Learned estimates of DFT results for real and hypothetical materials:

We ran ML-r2SCAN on orthorhombic Ta8Ti4Be3Al3C6 (Pnma) and found that its resistivity at 300 K is 45.9 μΩ cm.

We ran ML-HSE06 on S at the Br position (S(Br)) in monoclinic Ag3HfBr7 (Cm) (remark: further charges may be stable) and found that its transition level above valence band (+1/0) is 0.28 eV.